Task: estimate the ML-HSE06 + SOC result for a GaAs0.5625Sb0.4375/In0.0625Ga0.9375P0.6875Sb0.3125 heterostructure on a (001) GaP0.3125Sb0.6875 substrate (remark: this method failed a lab check).
Answer: electron barrier from the first layer into the second 0.18 eV

Task: estimate the ML-HSE06 + SOC result for Cu2 In2 Se5 V1 (Cm).
Answer: mean electron mass 0.63 electron masses

Q: What does an ML model of a dielectric-dependent hybrid + SOC give for a PbHfO3/SrZr0.25Ti0.75O3 heterostructure on a (001) Ba0.5Pb0.5TiO3 substrate (remark: this method failed a lab check)?
A: The electron barrier from the first layer into the second is -0.24 eV.

Q: What does ML-r²SCAN give for Cs1 O8 P2 Ru1 (P-3) (temp. 300 K)?
A: The isotopically pure lattice thermal conductivity is 2.77 W/(m K).